Estimates, from a fitted model

Table. ML-estimated formation enthalpy [eV/atom].
Ge3Ta | -0.22
Ge2Pd | -0.34
Fe2SbTi | -0.33
Cs2O10Te3 | -1.38
H2KNO3 | -0.89
CuPd7Pt3Sn3 | -0.46
In13Mg | -0.06
Ag5TlO4 | -0.30
Cmcm AlTa3 | -0.17
As2Te | -0.06
Li4Si24 | -0.07
Imma MnAg2 | 0.02
CsFeH4O8S2 | -1.45
Lu12.5Gd0.4ReO25.6 | -3.54
Ba3O20Ti8Zn | -3.26
Pm-3m Ga3Pr | -0.61
Y3Pt4 | -1.17
beryllium arsenide (Be3As2) | -0.28
Fe0.2Mg1.8SiO4 | -3.10
CaN4Nb2 | -1.20
Mg0.92Pb0.08 | -0.05
R-3 F4Li2Mg | -3.51
Li2Ge6O13 | -2.04
hafnium monophosphide (HfP) | -1.44
CeO6Si2 | -3.31
rubidium hexafluorophosphate (RbPF6) | -3.00
H12O10TeZn | -1.09
Ga2Mo3Cl8O8 | -1.63
W6Cl2O11 | -1.85
Ni2S4Ge | -0.50
BN3Sm2 | -1.57
copper(II) gallate (CuGa2O4) | -1.85